Learned estimates of DFT results for possibly hypothetical materials

trigonal LaRbZnP$_{2}$ (11$\bar{2}$0) (space group P3m1, no. 156)
functional: ML-RPBE
CO adsorption energy (RPBE): -0.49 eV